A fitted model's guesses for materials that may not exist.

Calculations on triclinic Rb2Lu2MnCuTe6 (space group P1) with ML-r²SCAN+rVV10 yield a mean electron effective mass of 1.4 m_e.
Calculations on amorphous Ge22Sn14Se64 with ML-r²SCAN+rVV10 (remark: a learned potential made the glass) yield a Young's modulus of 19 GPa.
Calculations on orthorhombic C10H10AuCl5Ru2 (space group Ibam) with ML-r²SCAN+rVV10 yield a mean electron effective mass of 4 m_e.
Calculations on Rh in dilute solid solution in face-centered cubic metallic silver with ML-r2SCAN meta-GGA yield a heat of solution from its element of 0.8 eV.
Calculations on hexagonal Hf9Mo4S (space group P63/mmc) with ML-r2SCAN meta-GGA (remark: without LO-TO splitting) yield a highest zone-center phonon frequency of 304 cm-1.
With ML-RPBE, we obtain for a (10-10) slab of hexagonal Ti5SiSb3 (space group P63/mcm) an adsorption energy of O by RPBE of -2.3 eV.
With ML-r²SCAN+rVV10, we obtain for triclinic PdTe2Cl6 (space group P-1) a hole mass of 3.0 m_e.
With ML-r²SCAN+rVV10, we obtain for a (010) slab of orthorhombic ThCrZr2 (space group Pnma) a work function of 3.4 eV.
Calculations on a (0001) slab of trigonal Cr2Ge2Ir3N2O9 (space group P-3m1) with ML-BEEF-vdW, on RPBE's structures yield an adsorption energy of N by BEEF-vdW of 1.6 eV.
With ML-r²SCAN with HSE06 band edges, we obtain for Ta5Si3/SiGe (110) (remark: this method failed a lab check) an electron barrier of 0.6 eV.
With ML-r2SCAN meta-GGA, we obtain for monoclinic DyTiMnCdCu (space group Cm) a plasma energy in r2SCAN of 2.5 eV.
Calculations on amorphous Ta62Si30Al8 oxide with ML-HSE06 hybrid DFT (remark: a learned potential made the glass) yield a predicted gap with tail states of 4.8 eV.
Calculations on Ia-3 Dy2O3 (110) on a R-3 BaSnF6 (11-20) substrate with ML-r²SCAN+rVV10 with HSE06 band edges (remark: 4f levels left out) yield a valence offset (film less substrate) of 4.0 eV.
Calculations on Pm-3m YPd3(110) on I-42d CuGaS2(110) with ML-r²SCAN+rVV10 with HSE06 band edges (remark: this method failed a lab check) yield an electron barrier of 1.2 eV.
With ML-r2SCAN meta-GGA, we obtain for orthorhombic Cs2ZrH6 (space group Ama2) a predicted band gap of 3.4 eV.
Calculations on LaRh2 on InAlP2(001) with ML-r²SCAN with HSE06 band edges (remark: this method failed a lab check) yield an electron barrier of 0.9 eV.
Calculations on a neutral Al vacancy defect (VAl) in hexagonal Ti5Al3N (space group P63/mcm) (in the aluminum-rich limit) with ML-r2SCAN meta-GGA yield a formation energy of 2.7 eV.
With ML-r²SCAN+U, we obtain for triclinic NdMn4Si2SeO13 (space group P1) (remark: without LO-TO splitting) a highest zone-center phonon frequency of 1010 cm-1.
Calculations on two-layer Hf5Nb2Te4 with ML-r²SCAN+rVV10 (remark: this method failed a lab check) yield a work of separation of 0.46 J/m².
With ML-r2SCAN meta-GGA, we obtain for amorphous Mn62Ba24Si10Sr4 oxynitride with 12% N (remark: a learned potential made the glass) a static dielectric constant of 12.
Calculations on triclinic SrMg11Al2P10 (space group P-1) with ML-r2SCAN meta-GGA (remark: without LO-TO splitting) yield a highest zone-center phonon frequency of 441 cm-1.
Calculations on KHo3Mn3B2O14 (space group Pmn21) with ML-r²SCAN+U yield a mean electron effective mass of 1.4 m_e.
Calculations on Fe2MgRhO6 (space group P21/c) with ML-PBEsol+U (remark: without LO-TO splitting) yield a highest zone-center phonon frequency of 659 cm-1.
Calculations on orthorhombic La5IrAu2N (space group Cmc21) with ML-r2SCAN meta-GGA yield a shear modulus of 17 GPa.